Approximate values from a learned model for possibly hypothetical materials (not simulated directly)

| formula | symmetry | method | vibrational free energy (50 K) [meV/atom] |
|---|---|---|---|
| monoclinic BBrO3Sr2 | P2/m, no. 10 | ML-DFT (r2SCAN) | 69.5 |
| tetragonal MgO4Sc5 | I4/m, no. 87 | ML-DFT (r2SCAN) | 55.8 |
| cubic H6IrNaRa | F-43m, no. 216 | ML-DFT (r2SCAN) | 144.0 |
| Ba3Fe2WO9 | P63mc | ML-r2SCAN+U | 56.2 |
| LiSc8Ag7Te16 | I222 | ML-r2SCAN+rVV10 | 20.4 |
| tetragonal As4GeSnZn2 | I-4, no. 82 | ML-DFT (r2SCAN) | 30.2 |
| monoclinic CoMgO6Se2 | C2/m, no. 12 | ML-DFT (r2SCAN) | 67.4 |
| orthorhombic AsO3Tb | Pnma, no. 62 | ML-r2SCAN+U | 60.3 |
| cubic H2Nb | Fm-3m, no. 225 | ML-DFT (r2SCAN) | 159.1 |
| tetragonal BaGa13O23Ta | I4_1/acd, no. 142 | ML-DFT (r2SCAN) | 69.9 |
| triclinic FeHf4O12Sb | P-1, no. 2 | ML-r2SCAN+U | 68.4 |
| monoclinic CaF18Pu6TiZn | P2_1, no. 4 | ML-DFT (r2SCAN) | 38.3 |
| cubic F6FeY | Fm-3m, no. 225 | ML-r2SCAN+U | 47.8 |
| CrSbTeO6 | P42nm | ML-r2SCAN+U | 74.7 |
| orthorhombic BaMnO5Sr2 | Immm, no. 71 | ML-DFT (r2SCAN) | 52.8 |
| La2CuPtO6 | P21/c | ML-r2SCAN+U | 55.5 |
| AlCr2Fe2SnBO10 | P-1 | ML-r2SCAN+U | 81.9 |
| Ca2SeF2 | I4/mmm | ML-r2SCAN+rVV10 | 40.4 |
| Na6In2AsP3N | Cm | ML-r2SCAN+rVV10 | 33.9 |
| rhombohedral In2NiO6Si | R3, no. 146 | ML-r2SCAN+U | 73.0 |
| orthorhombic CdF6GaTl | Imma, no. 74 | ML-r2SCAN+U | 42.2 |
| tetragonal AsLaOZn | P4/nmm, no. 129 | ML-DFT (r2SCAN) | 35.5 |
| SeVMoO6 | Pm | ML-r2SCAN+U | 71.4 |
| monoclinic Cu2La2SSe3 | C2, no. 5 | ML-DFT (r2SCAN) | 23.7 |
| orthorhombic Bi2F2Li2O9Se3 | Pmma, no. 51 | ML-DFT (r2SCAN) | 60.7 |
| monoclinic Al2STe3Tl2 | C2, no. 5 | ML-DFT (r2SCAN) | 23.9 |
| ZnCr2PNO5 | Fd-3m | ML-r2SCAN+U | 84.6 |
| cubic Cr7Ru24Tc | Pm-3m, no. 221 | ML-DFT (r2SCAN) | 32.9 |
| Sr4SiSnS8 | Pnma | ML-DFT (r2SCAN) | 35.9 |
| trigonal AlGaMgTe4 | P3m1, no. 156 | ML-r2SCAN+rVV10 | 26.4 |
| SrLa2NiTe5 | Cm | ML-DFT (r2SCAN) | 16.5 |
| Ti2AlInS4O4 | Cm | ML-r2SCAN+U | 59.2 |